ML-r2SCAN gives CaMgP in C2/m (temp. 300 K) a lattice thermal conductivity in 100 nm grains of 3.74 W/(m K).